Machine-learning estimates, not calculations

Task: estimate the surrogate r2SCAN+rVV10 result for Cmcm ZrTe5(010) on Cmcm Zr3AlN(001).
Answer: work of separation 1.53 J m⁻²

Task: estimate the surrogate r2SCAN+rVV10 result for I4/mmm Gd2BiO2(001) on Cmcm HfGe2(021).
Answer: work of separation 2.25 J m⁻²

Task: estimate the surrogate r2SCAN+rVV10 result for ZrH₂(101) grown on Nb₃B₄(101).
Answer: work of separation 3.22 J m⁻²

Q: What does surrogate r2SCAN+rVV10 give for TiSi(110) grown on Bi₄Ge₃O₁₂(110) (remark: this method failed a lab check: work of separation)?
A: The work of separation is 1.86 J m⁻².

Q: What does surrogate r2SCAN+rVV10 give for LaCuO₂(011̄2) grown on monoclinic HfO₂(111)?
A: The work of separation is 1.47 J m⁻².

Q: What does surrogate r2SCAN+rVV10 give for Nb₂C(100) grown on AgInTe₂(110) (remark: this method failed a lab check: work of separation)?
A: The work of separation is 2.09 J m⁻².

Task: estimate the surrogate r2SCAN+rVV10 result for Bi(0001) grown on AgBr(100) (remark: this method failed a lab check: work of separation).
Answer: work of separation 0.51 J m⁻²

Q: What does surrogate r2SCAN+rVV10 give for Sb₂Te₂Se(0001) grown on XeF₃(101̄)?
A: The work of separation is 0.2 J m⁻².

Q: What does surrogate r2SCAN+rVV10 give for YB₄(001) grown on Hf₂N₂S(011̄1) (remark: this method failed a lab check: work of separation)?
A: The work of separation is 1.7 J m⁻².

Task: estimate the surrogate r2SCAN+rVV10 result for Sr(101̄1) grown on GeSe(100) (remark: this method failed a lab check: work of separation).
Answer: work of separation 1.28 J m⁻²

Q: What does surrogate r2SCAN+rVV10 give for CoGe(100) grown on Ti₃Al(101̄0)?
A: The work of separation is 4.28 J m⁻².

Q: What does surrogate r2SCAN+rVV10 give for Pm-3m NiAl(110) on Fm-3m Co2MnGe(110)?
A: The work of separation is 4.17 J m⁻².

Task: estimate the surrogate r2SCAN+rVV10 result for I4/mcm Ni2B(110) on P-62m Pd2Si(11-21).
Answer: work of separation 3.8 J m⁻²

Task: estimate the surrogate r2SCAN+rVV10 result for the Tl(0001)–LiCl(001) (rock salt structure) interface (remark: this method failed a lab check: a work of adhesion's change between two substrates).
Answer: work of separation 0.31 J m⁻²

Task: estimate the surrogate r2SCAN+rVV10 result for HfC(100) grown on Sr₃SnO(100).
Answer: work of separation 1.31 J m⁻²

Task: estimate the surrogate r2SCAN+rVV10 result for CrB₄(001) grown on LiTl(110).
Answer: work of separation 1.87 J m⁻²

Task: estimate the surrogate r2SCAN+rVV10 result for LaZn₅(0001) grown on YbPd(111).
Answer: work of separation 2.97 J m⁻²

Q: What does surrogate r2SCAN+rVV10 give for RuAl(110) grown on LiC(011) (remark: this method failed a lab check: work of separation)?
A: The work of separation is 2.27 J m⁻².

Q: What does surrogate r2SCAN+rVV10 give for HfMo₂(110) grown on CdF₂(110) (remark: this method failed a lab check: work of separation)?
A: The work of separation is 3.05 J m⁻².

Q: What does surrogate r2SCAN+rVV10 give for Cmmm BiTi8O7(010) on Pmn21 TaIrTe4(001)?
A: The work of separation is 0.81 J m⁻².

Task: estimate the surrogate r2SCAN+rVV10 result for MoB(001) grown on Nb₂B₃(111).
Answer: work of separation 4.1 J m⁻²

Task: estimate the surrogate r2SCAN+rVV10 result for Pm-3m LaCd(111) on Fd-3m SrPd2(111).
Answer: work of separation 2.66 J m⁻²

Q: What does surrogate r2SCAN+rVV10 give for TiGa₃(112) grown on MgSc₂S₄(100) (remark: this method failed a lab check: work of separation)?
A: The work of separation is 1.16 J m⁻².

Q: What does surrogate r2SCAN+rVV10 give for Gd₂BiO₂(001) grown on Cu₃NbSe₄(110) (remark: this method failed a lab check: work of separation)?
A: The work of separation is 1.75 J m⁻².

Task: estimate the surrogate r2SCAN+rVV10 result for WSi₂(001) grown on TlI(010) (remark: this method failed a lab check: work of separation).
Answer: work of separation 0.63 J m⁻²

Q: What does surrogate r2SCAN+rVV10 give for Cu₃NbSe₄(110) grown on HfSiO₄(101)?
A: The work of separation is 0.7 J m⁻².

Q: What does surrogate r2SCAN+rVV10 give for YB₄(100) grown on Ir₂P(111)?
A: The work of separation is 3.36 J m⁻².

Task: estimate the surrogate r2SCAN+rVV10 result for Im-3m W(100) on F-43m InSb(100) (remark: this method failed a lab check: work of separation).
Answer: work of separation 3.33 J m⁻²

Q: What does surrogate r2SCAN+rVV10 give for Pt(100) grown on Ni₂Ge(101)?
A: The work of separation is 3.97 J m⁻².

Task: estimate the surrogate r2SCAN+rVV10 result for the Ga(010)–LiGaO₂(010) (β-NaFeO2 structure) interface (remark: this method failed a lab check: a work of adhesion's change between two substrates).
Answer: work of separation 1.25 J m⁻²

Q: What does surrogate r2SCAN+rVV10 give for the CoAl(110)–Ta₂Si(112) (CuAl2 structure) interface (remark: this method has passed no lab check, and failed one on pairs that react)?
A: The work of separation is 3.78 J m⁻².

Task: estimate the surrogate r2SCAN+rVV10 result for NbAs(001) grown on Nb₃Au(110).
Answer: work of separation 4.54 J m⁻²